{"compound": "MgSeO4(0 1 0) surface", "space_group": "Cmcm", "method": "ML-r2SCAN+U+rVV10", "surface formation energy [J/m^2]": 0.77}